compound; space group; method; predicted bandgap [eV]
Mg2Ga5Ni13Ag21Ge28; Cm; ML-DFT (r2SCAN); 0.0